Crystal, Method, Remark, Work per unit area to separate the interface into two free surfaces [J m-2]
P42/m La2Pd2O5(110) on R-3m GeSb2Te4(0001), ML-r²SCAN+rVV10, this method failed a lab check, 0.69
TiN(100) (Fm-3m)/InTe(100) (Fm-3m) interface, ML-r²SCAN+rVV10, this method failed a lab check, 0.85